Estimates, from a fitted model

Columns: ML-estimated Debye temperature [kelvins]; ML-estimated compression modulus [GPa]
Sn0.93In0.07Te: 193 37
Ba0.34Sr0.66Ga3 intermetallic: 278 48
Sc3Ga5O12: 632 190
TaAl2 intermetallic: 417 150
Hf0.94Nb0.06Ni2: 336 180
I4mm La0.7Ba0.3RhSi3: 385 110
InSnTe3: 150 29
yttrium tin germanide Y5Sn2.82Ge0.18 (P63/mcm): 279 65
Bi1.1Pb0.9Pd intermetallic: 152 68
CrSeCl: 251 23
Cu4Bi4Ni9 intermetallic: 219 120
GdPPt: 260 120
terbium europium chromium antimonide Tb3EuCrSb6: 207 64
CaCrFeAs2: 265 62
yttrium manganese carbide YMn4C: 415 120
strontium gallium aluminum germanide SrGa0.84Al0.16Ge: 271 51
Mn2Zn3P6O22: 504 90
Eu0.85Ce0.15Co2Si2: 341 100
SrAg9Si4: 257 90
Li0.88V3O0.17N3.83: 686 220
TmTiAl intermetallic: 313 79
Ho2Ga intermetallic: 233 62
YPd2Si1.5Ge0.5: 328 140
BRh: 517 260
CrAs0.3Sb0.7: 336 90
BaAlAsO: 320 65
SrEr2Si3O10: 471 120
Tl2Se2.58S0.42: 122 23
CaNi2Sn intermetallic: 280 80
YAu2B2C: 310 160
Cs3BSb2: 105 12
cadmium silicide Cd2Si: 273 63